About these data: all values are estimated by a machine-learned model of the named method and are neither calculated nor measured. Some random noise has been added.

Result for Gd3Si5 on SiGe(110) with interstitial vanadium at the interface (remark: an idealized interface), ML-estimated r2SCAN level, segregation energy per atom (most stable interface position minus a position inside the semiconductor): -2.92 eV.
For reference, the ML-estimated r2SCAN+rVV10 work of separation after relaxation for a film of NiAl(110) on N-ended TaN(10-12) (tungsten carbide structure) with F at a dose of 5.8e14 cm^-2 at the interface (remark: this method has passed no lab check, and failed one on pairs that react) is about 0.91 J/m2.
In this work, the neutral-pair binding energy (positive when the pair is more stable than its separate neutral parts) for a defect pair in Ge (Fd-3m) with the Au interstitial next to an extra H atom between lattice sites at the ML-estimated HSE06 level is 1.5 eV.
For an interstitial Li atom adjacent to interstitial Fe in wurtzite ZnO, the ML-estimated HSE06 pair dissociation energy (energy needed to split the neutral pair into isolated neutral defects) is about 0.39 eV.
The predicted relaxed separation energy per unit area for a film of Li(110) on ZrN(001) (rock salt structure) with B at a dose of 4.8e14 cm^-2 at the interface (remark: not checked against measurements), using ML-estimated r2SCAN, is 1.6 J/m².
